Rough figures, taken from calculations and perturbed at random

Compound; Symmetry; System; Method; Remark; Result
wurtzite AlN; P63mc; Sc on Al's site next to Zr on Al's site; approximate hybrid DFT (HSE06); -; (1+/0) donor level above the valence band 4.73 eV
diamond (carbon); -; As_C-P_C; approximate hybrid DFT (HSE06); "As_C–P_C(0) has rearranged away from the named sites; the host may rearrange around As_C–P_C(0); As_C–P_C(-1) has rearranged away from the named sites; the host may rearrange around As_C–P_C(-1)"; (0/1-) acceptor level above the valence band 3.9 eV
hexagonal lanthanum sesquioxide; -; Al_La-N_O; approximate hybrid DFT (HSE06); "the host may rearrange around Al_La–N_O(+7); Al_La–N_O(+7) may not be converged; Al_La–N_O(+5) may not be converged"; (7+/5+) transition level above the valence band 0.6 eV
BN; F-43m; Mg on B's site next to a vacancy of B; approximate hybrid DFT (HSE06); "Mg_B–v_B(+1) can rearrange into a lower defect; the host may rearrange around Mg_B–v_B(+1); Mg_B–v_B(0) can rearrange into a lower defect; Mg_B–v_B can rearrange into a lower defect"; (1+/0) donor level above the valence band -0.05 eV